1. Hf5Ga2C3 in R-3m: ML-r2SCAN predicted band gap 0.00 eV
2. CuAl5Se8 in P-42m: ML-r2SCAN+rVV10 electron effective mass 0.34 m0
3. AlGaN2(010) [wurtzite (10-10)] covered by La2O2S(0001): ML-r2SCAN+rVV10 (remark: this method failed a lab check) interfacial work of separation 1.45 J m-2
4. Mn4In3Sb24Pd in Pmmm: ML-r2SCAN enthalpy of formation -0.06 eV atom⁻¹